Approximate values: calculated results with some random noise added.

For the binding energy Eb (Ba_Hf^{2-} + Li_i^{+} -> (Ba_Hf–Li_i)^{-}, energy cost of separating the pair) of Ba on Hf's site next to interstitial Li in monoclinic HfO2 (P21/c), approximate PBE0 yields 0.81 eV.
Turning to F as an interstitial at the interface of Si0.75Ge0.25 on Si(110) (1.19×10¹⁴ per cm²) (remark: the alloy is an ordered stand-in), the approximate DFT (r2SCAN) segregation energy relative to bulk silicon amounts to -0.05 eV.
In the case of In0.125Ga0.875P/Al0.625Ga0.375As0.125P0.875 on GaP(001), the ΔEv (In0.125Ga0.875P relative to Al0.625Ga0.375As0.125P0.875) from approximate HSE06 with spin–orbit coupling is about 0.3 eV.
Checked the approximate DFT (r2SCAN) solute–vacancy pair binding energy (negative = repulsive) for the Co–vacancy pair moving on the Ir sublattice in fcc Ir and got about -0.24 eV.
System: an O_As-O_As pair in zinc-blende GaAs (No. 216); functional: approximate hybrid DFT (HSE06); metastable (2+/+) level's depth below the conduction band minimum: about 0.8 eV.
Applied to a CdBr2/PtSe2 heterobilayer, approximate r²SCAN+rVV10 with HSE06 band edges gives the ΔEc (CdBr2 relative to PtSe2) as about 1.25 eV.
Using approximate hybrid DFT (HSE06), we find that the segregation energy relative to bulk germanium for substitutional Mg on Ge or Si sites at the Ge/Si(110) interface (1.59×10¹⁴/cm²) is about 0.03 eV.
Estimated energy of segregation to the interface from within GaAs for Cu as an interstitial at the interface of GaAs on Ge(001) (0.78×10¹⁴ per cm²) (remark: another sort of site lies lower) (approximate DFT (r2SCAN)): about -0.3 eV.
System: tetragonal CdZnTe2(112) [zincblende (110)] on top of trigonal MgI2(0001); functional: approximate r²SCAN+rVV10 with HSE06 band edges; ΔEv (CdZnTe2 relative to MgI2): about 1.68 eV.
The approximate r²SCAN with HSE06 band edges result for the φBp of LaGe on InAlAs2(110) (remark: this method failed its lab check) is 0.62 eV.
Density functional theory with approximate hybrid DFT (HSE06) puts the binding energy Eb (neutral pair from neutral constituents, energy cost of separating the pair) for Mg on Si's site next to interstitial Cu in α-quartz SiO2 (P3221) (remark: Mg_Si–Cu_i(0) can rearrange into a lower defect; Mg_Si–Cu_i can rearrange into a lower defect; the host may rearrange around Mg_Si(0)) at about 7.85 eV.
For the metastable (3+/2+) level's depth below the conduction band minimum for a v_As-B_Ga pair in zinc-blende GaAs (remark: B_Ga–v_As can rearrange into a lower defect), the approximate hybrid DFT (HSE06) value is 1.06 eV.
When a W_Hf-F_O pair in monoclinic hafnium zirconium oxide HfZrO4 (No. 7, ordered arrangement of the alloy atoms) is treated with approximate DFT (r2SCAN), the binding energy Eb (F_O^{+} + W_Hf^{2-} -> (F_O–W_Hf)^{-}, energy cost of separating the pair) is about 0.2 eV.
For migration of the B interstitial in orthorhombic NiSi, approximate DFT (r2SCAN) gives the Em (3D, upper bound) as about 1.53 eV.
Here the free energy of grain boundary segregation for Ta-doped hcp-Co at 800 K is given by approximate DFT (r2SCAN) as -0.28 eV.
Note that the approximate DFT (r2SCAN) segregation energy relative to bulk silicon for interstitial F at the Si0.5Ge0.5/Si(110) interface (1.19×10¹⁴/cm²) (remark: the alloy is an ordered stand-in) is -0.10 eV.
Applied to a H_i-v_Be pair in wurtzite BeO (No. 186), approximate hybrid DFT (HSE06) gives the (+/0) level relative to the valence band maximum as 0.54 eV.
[approximate hybrid DFT (HSE06)] The ΔEm ([0 0 1] direction) for migration of the Li interstitial in wurtzite AlN (singly positive) is about 1.51 eV.
